Surrogate-model predictions

According to ML-estimated hybrid DFT (HSE06), the As_Zn–N_O complex in zincite (zinc monoxide) has an association energy (Fermi level at the conduction band minimum, > 0 is attractive) of 1.32 eV.
At the ML-estimated hybrid DFT (HSE06) level, C on O's site next to S on O's site in α-SnO in P4/nmm shows an association energy (Fermi level in the middle of the gap, > 0 is attractive) of 0.42 eV.
At the surrogate hybrid DFT (HSE06) level, Fe on Zr's site next to Si on Zr's site in monoclinic ZrO2 in P21/c shows an association energy ((Fe_Zr-Si_Zr)³⁺ from Fe_Zr⁺ + Si_Zr⁺ + h⁺, > 0 is attractive) of 0.22 eV.
At the estimated hybrid DFT (HSE06) level, the As_N–Ca_Al complex in wurtzite aluminium nitride in P63mc shows an association energy ((As_N-Ca_Al)⁵⁺ from As_N³⁺ + Ca_Al⁺ + h⁺, > 0 is attractive) of 2.59 eV.
At the ML-predicted hybrid DFT (HSE06) level, the S_Ge–Cu_i complex in diamond-cubic germanium shows an association energy (neutral defects, > 0 is attractive) of 0.79 eV.
At the surrogate hybrid DFT (HSE06) level, the Al_Ti–Hf_Ti complex in anatase titanium(IV) oxide in I41/amd shows an association energy ((Al_Ti-Hf_Ti)⁻ from Al_Ti⁻ + Hf_Ti⁰, > 0 is attractive) of -0.01 eV.
At the ML-hybrid DFT (HSE06) level, F on C's site next to interstitial C in 4H-SiC in P63mc shows an association energy ((F_C-C_i)⁻ from F_C⁺ + C_i²⁻, > 0 is attractive) of 4.81 eV.
According to surrogate hybrid DFT (HSE06), Ga on Mo's site next to N on S's site in 2H-MoS2 in P63/mmc has an association energy ((Ga_Mo-N_S)²⁻ from Ga_Mo⁻ + N_S⁻, > 0 is attractive) of -0.17 eV.